Estimated by a model fitted to DFT

Calculations on a C_i interstitial paired with a Mn interstitial in 4H-SiC [P63mc] with ML-predicted HSE06 (remark: shallow levels aren't counted) yield a transition level above valence band (+3/+2) of 0.13 eV.